Estimates for ideal, clean interfaces

At the estimated r²SCAN+rVV10 level, R-3c Cr2O3(0001) on P-3m1 Ba5Nb4O15(0001) shows a work of separation of 1.47 J/m². At the estimated r²SCAN+rVV10 level, hexagonal MoS$_{2}$(0001)/AlAs(111)A shows a work of separation of 0.36 J/m². According to estimated r²SCAN+rVV10, Ba$_{3}$SnO(110)/Ta(100) has a work of separation of 1.27 J/m². At the estimated r²SCAN+rVV10 level, CaCd$_{2}$Sb$_{2}$(0001)/CoF$_{2}$(100) shows a work of separation of 0.51 J/m². According to estimated r²SCAN+rVV10, Pt(110)/PbTe(111) (remark: this method failed a lab check: work of separation) has a work of separation of 2.24 J/m². According to estimated r²SCAN+rVV10, Pt$_{2}$Te$_{3}$(0001)/K$_{2}$PdCl$_{4}$(100) (remark: this method failed a lab check: work of separation) has a work of separation of 0.18 J/m². According to estimated r²SCAN+rVV10, hexagonal CdSe(11-20)/Ta$_{3}$I$_{7}$(001) has a work of separation of 0.17 J/m². According to estimated r²SCAN+rVV10, Pt$_{2}$B(10-10)/Co$_{2}$MnSi(111) has a work of separation of 4.13 J/m². According to estimated r²SCAN+rVV10, LuS(100)/Co$_{2}$AlSi$_{2}$(01-11) has a work of separation of 1.95 J/m². According to estimated r²SCAN+rVV10, MoP$_{2}$(010)/CdF$_{2}$(111) (remark: this method failed a lab check: work of separation) has a work of separation of 0.93 J/m². At the estimated r²SCAN+rVV10 level, Nb$_{2}$AlC(0001)/ThN(100) shows a work of separation of 2.79 J/m². According to estimated r²SCAN+rVV10, P63/mmc Os(10-10) on Fm-3m NaBr(100) (remark: this method failed a lab check: work of separation) has a work of separation of 0.77 J/m². At the estimated r²SCAN+rVV10 level, P4/mbm YB4(001) on Pna21 MgSiN2(010) (remark: this method failed a lab check: work of separation) shows a work of separation of 2.68 J/m². At the estimated r²SCAN+rVV10 level, F-43m CdS(100) on P4/nmm AgLaOS(102) shows a work of separation of 0.95 J/m². According to estimated r²SCAN+rVV10, CrB(111)/CdF$_{2}$(111) (remark: this method failed a lab check: work of separation) has a work of separation of 0.91 J/m². According to estimated r²SCAN+rVV10, Ta$_{2}$Si(101)/PtSn$_{2}$(111) has a work of separation of 2.43 J/m². According to estimated r²SCAN+rVV10, RuAl(110)/ScNi$_{2}$(110) has a work of separation of 4.26 J/m². According to estimated r²SCAN+rVV10, the interface between Zr(0001) and Al$_{2}$O$_{3}$(100) (β-gallia structure) (remark: this method failed a lab check: a work of adhesion's change between two substrates) has a work of separation of 1.33 J/m². According to estimated r²SCAN+rVV10, RbCaF$_{3}$(110)/K$_{2}$PtS$_{2}$(011) has a work of separation of 0.45 J/m². At the estimated r²SCAN+rVV10 level, Fm-3m CsH(100) on R-3m SrNiF6(11-20) shows a work of separation of 1.12 J/m². At the estimated r²SCAN+rVV10 level, PtO$_{2}$(010)/BaZnOS(110) shows a work of separation of 1.41 J/m². According to estimated r²SCAN+rVV10, Pd$_{13}$Te$_{3}$(111)/ZrH$_{2}$(101) has a work of separation of 2.79 J/m². According to estimated r²SCAN+rVV10, Ir$_{2}$P(111)/LaYO$_{3}$(110) (remark: this method failed a lab check: work of separation) has a work of separation of 1.27 J/m². According to estimated r²SCAN+rVV10, TaRu(110)/MoP(0001) has a work of separation of 5.5 J/m².